Source of all values: a machine-learned model estimating the named method's output, not calculations or measurements. Some random noise has been added.

Density functional theory with ML-estimated r2SCAN puts the energy of segregation (dopant at the optimal interface site minus dopant in the semiconductor) for one Cu atom in an interstitial position at the interface between Ag and SiGe(001) (remark: an idealized interface) at about -1.34 eV.
ML-estimated HSE06 puts the neutral binding energy (referenced to the two isolated neutral defects, positive if pairing is favoured) for one F atom in place of a host Ge atom next to Bi substituting for Si in SiGe at 2.1 eV.
Our ML-estimated HSE06 estimate of the binding energy for a complex of Cd at a site normally held by Ge and one Mo atom in place of a host Ge atom at nearest-neighbour separation in germanium (remark: all defects neutral) is 0.0 eV.
For the Cd/Si(001) interface with one Fe atom in an interstitial position (remark: an idealized interface), ML-estimated r2SCAN gives the segregation energy (negative when the best interface site is more stable than a site inside the semiconductor) as -0.2 eV.
Note that the ML-estimated r2SCAN bulk-to-interface segregation energy for Bi at a site normally held by Si at the Ca (fcc)/Si(001) interface (remark: an idealized interface) is about -2.5 eV.
The short answer is that the ML-estimated r2SCAN interface segregation energy (lowest-energy interface site minus semiconductor bulk site) for Zn on the Si sublattice at the interface that Si(110) forms with ScAl3 (Cu3Au type) (remark: an idealized interface) is -2.21 eV.
For a pair of adjacent defects in zinc-blende GaSb comprising the H interstitial and interstitial C, the ML-estimated HSE06 neutral-state binding energy is about 3.0 eV.
ML-estimated HSE06 sequential binding energy (energy with which the preformed neutral cluster holds one further neutral interstitial) for the defect in silicon made by adding Fe at an interstitial site to the vacancy-dopant cluster P4V: about 2.9 eV.
Our ML-estimated r2SCAN+rVV10 estimate of the work of separation for CrB-type TaB(111) covered first with Al at an areal density of 5.5 nm^-2 and then with CuAu(101) (remark: this method has passed no lab check, and failed one on pairs that react) is 2.8 J/m2.
For a vacant site bordered by two C and one N in substitutional positions in silicon, we find the ML-estimated HSE06 total binding energy (neutral cluster relative to all its separate neutral parts, positive if bound) to be about 3.48 eV.
